Crystal  Functional  Interfacial dipole [eV]
P42/mnm MgSb2O6(100) on I4/mmm CaO2(001)  ML-r2SCAN+rVV10  0.91